{"compound": "Sb2AsS2", "space_group": "C2/m", "system": "P_S", "method": "ML-r2SCAN+rVV10 with HSE06 band edges", "remark": "further charges may be stable", "(+1/0) defect level above the top of the valence band [eV]": 0.0}
{"compound": "HfGa3/Si(001) interface, with Pt segregated at the interface", "method": "ML-r2SCAN", "areal energy density of the interface [J m-2]": 0.6}